Machine-learning estimates for known or invented materials (not simulated directly):

ML-r²SCAN predicts that Cu₂Al₂NbTaHf₃ [P3̄m1, no. 164] has a ρλ product along the best axis of 15.3 ×10⁻¹⁶ Ω m².

ML-r²SCAN predicts that Sn₂Ni₄Y [I4/mcm, no. 140] has a ρλ product along the best axis of 11.5 ×10⁻¹⁶ Ω m².

ML-r²SCAN predicts that In₂TiHf₉ [P4/mmm, no. 123] has a ρλ product along the best axis of 18.5 ×10⁻¹⁶ Ω m².

ML-r²SCAN predicts that GaZn₂Ca₃ [Cmcm, no. 63] has a ρλ product along the best axis of 13.3 ×10⁻¹⁶ Ω m².

ML-r²SCAN gives ZnTi₈Sb₂ [C2/m, no. 12] a ρλ product along the best axis of 32.6 ×10⁻¹⁶ Ω m².

ML-r²SCAN predicts that PdPt₆Ta₅ [Immm, no. 71] has a ρλ product along the best axis of 11.1 ×10⁻¹⁶ Ω m².

ML-r²SCAN predicts that YNi₃Ca₂ [P6₃/mmc, no. 194] has a ρλ product along the best axis of 15.8 ×10⁻¹⁶ Ω m².

ML-r²SCAN gives Rh₁₀PtTaMg₈ [Pmc2₁, no. 26] a ρλ product along the best axis of 11.9 ×10⁻¹⁶ Ω m².

ML-r²SCAN predicts that MoZrHf₂ [P4/mmm, no. 123] has a ρλ product along the best axis of 6.56 ×10⁻¹⁶ Ω m².

ML-r²SCAN gives Zn₂Cu₃Y [P321, no. 150] a ρλ product along the best axis of 11.9 ×10⁻¹⁶ Ω m².

ML-r²SCAN gives In₂Mn₃Bi₂ [C2/m, no. 12] a ρλ product along the best axis of 19.6 ×10⁻¹⁶ Ω m².

ML-r²SCAN gives Ga₂Mn₂Mg [P4/mbm, no. 127] a ρλ product along the best axis of 17.1 ×10⁻¹⁶ Ω m².

ML-r²SCAN gives ZnPt₁₂Ge₃ [P4/mmm, no. 123] a ρλ product along the best axis of 22.2 ×10⁻¹⁶ Ω m².

ML-r²SCAN predicts that RhSbSe [Pmn21] has a ρλ product along the best axis of 193 ×10⁻¹⁶ Ω m².

ML-r²SCAN predicts that Zn₃CoZr₂ [R3̄m, no. 166] has a ρλ product along the best axis of 14.2 ×10⁻¹⁶ Ω m².

ML-r²SCAN predicts that ZnRu₂Nb [Pmmn, no. 59] has a ρλ product along the best axis of 9.5 ×10⁻¹⁶ Ω m².

ML-r²SCAN predicts that ZnCuGe₄ [Pmmm, no. 47] has a ρλ product along the best axis of 8.6 ×10⁻¹⁶ Ω m².

ML-r2SCAN+rVV10 predicts that Hf₂GeS₂ [R3̄m, no. 166] has a ρλ product along the best axis of 24.9 ×10⁻¹⁶ Ω m².

ML-r²SCAN gives IrCa₃Ba [Cm, no. 8] a ρλ product along the best axis of 34.8 ×10⁻¹⁶ Ω m².

ML-r²SCAN gives Ba3CuAl4 [Pmmn] a ρλ product along the best axis of 22.6 ×10⁻¹⁶ Ω m².

ML-r²SCAN predicts that Sn₄Zn₂Rh [C2/m, no. 12] has a ρλ product along the best axis of 11.9 ×10⁻¹⁶ Ω m².

ML-r2SCAN+rVV10 gives Hg₂Nb₃Ge₂As₃P₃ [C2, no. 5] a ρλ product along the best axis of 20.7 ×10⁻¹⁶ Ω m².

ML-r²SCAN gives Ga₂Fe₂LaGe [P4/mmm, no. 123] a ρλ product along the best axis of 20.9 ×10⁻¹⁶ Ω m².

ML-r²SCAN predicts that ZnAgPd [P4/nmm, no. 129] has a ρλ product along the best axis of 9.8 ×10⁻¹⁶ Ω m².